Values estimated by a neural network (not first-principles results)

[ML-r2SCAN+rVV10] Na3Al3AsSe6S (Pbam): hole mass = 2.7 m_e
[ML-r2SCAN meta-GGA] Na₂RhH₂F₈ (C2/m): hole mass = 16 m_e
[ML-r2SCAN+U] Ba6YbYPt4O18 (C2/c): hole mass = 7 m_e
[ML-r2SCAN meta-GGA] SrMgZn2F8 (P-1): hole mass = 8 m_e
[ML-r2SCAN meta-GGA] AgZrTeO₆ (C2/c): hole mass = 2.6 m_e
[ML-r2SCAN+rVV10] Ca2AsCl2 (P21/c): hole mass = 1.0 m_e
[ML-r2SCAN meta-GGA] MgCd2As2 (Ibca): hole mass = 0.4 m_e
[ML-r2SCAN meta-GGA] K₁₀Li₂Ag₃Sb₅ (C2): hole mass = 4 m_e
[ML-r2SCAN+U] W₇O₁₈(PO₄)₂ (P321): hole mass = 6 m_e
[ML-r2SCAN meta-GGA] Li2In2US4 (P42/nmc): hole mass = 1.3 m_e
[ML-r2SCAN+rVV10] Sr5O4(OH)2 (P-3m1): hole mass = 4 m_e
[ML-r2SCAN meta-GGA] Cs2K3AuP2 (P63/mmc): hole mass = 2.2 m_e
[ML-r2SCAN+U] MgV(PO4)2 (C2/m): hole mass = 9 m_e
[ML-r2SCAN meta-GGA] CaVF₇ (P2₁/m): hole mass = 7 m_e
[ML-r2SCAN+rVV10] C9H16ZrN2O7 (P-1): hole mass = 9 m_e
[ML-r2SCAN meta-GGA] YTlO2Se (Cmc21): hole mass = 0.9 m_e
[ML-r2SCAN+U] Ca₁₄Fe₁₄O₃₉ (P1): hole mass = 4 m_e
[ML-r2SCAN+rVV10] PH₁₉C₁₀Cl₂O₅ (P1̄): hole mass = 14 m_e
[ML-r2SCAN meta-GGA] K₂SrNp₂O₇ (I4/mmm): hole mass = 3 m_e
[ML-r2SCAN+rVV10] RuPoBr₆ (P3̄1m): hole mass = 6 m_e
[ML-r2SCAN+rVV10] LiBa2SbO (P21/m): hole mass = 0.4 m_e
[ML-r2SCAN+rVV10] C₈H₂₀Ga₂O₂ (P1̄): hole mass = 7 m_e
[ML-HSE06 with spin-orbit coupling where it matters, averaged at 300 K] LiAlSi₁₃As₈ (Pc): mean hole mass in HSE06 = 0.6 mₑ
[ML-r2SCAN+rVV10] H13C11NO5 (Pmm2): hole mass = 6 m_e
[ML-r2SCAN meta-GGA] KYZrO₄ (P4bm): hole mass = 2.6 m_e
[ML-r2SCAN+rVV10] LiGa(NH₂)₄ (P2₁/c): hole mass = 6 m_e
[ML-r2SCAN+rVV10] Rb₃SiTe₃ (C2/m): hole mass = 1.3 m_e
[ML-r2SCAN+rVV10] CuTe2F (P21/c): hole mass = 1.0 m_e
[ML-r2SCAN meta-GGA] Gd₂Ti₄O₁₁ (C2/c): hole mass = 7 m_e
[ML-r2SCAN meta-GGA] Rb₂TiW₃O₁₂ (C2): hole mass = 4 m_e
[ML-r2SCAN meta-GGA] Ca3MgGa8O16 (Pm): hole mass = 5 m_e
[ML-r2SCAN+rVV10] C8H18BBr2NO2 (P-1): hole mass = 10 m_e